crystal & space group & case & theory & remark & result \\
\hline
Ga2InAu2 & P63/mmc & - & ML-r2SCAN & - & Drude plasma energy ħΩ_p 6.67 eV \\
Ba7La16Sn8GeO48 & R3 & - & ML-HSE06 & - & estimated energy gap 4.23 eV \\
As7Te12 & C2/m & - & ML-HSE06 & - & estimated energy gap 0.00 eV \\
B7GeIrO8 & F-43m & N replacing O (N_O), at the defect's most favorable μ limit & ML-r2SCAN with HSE06 band edges & further charges may be stable & defect formation energy at mid-gap 0.41 eV \\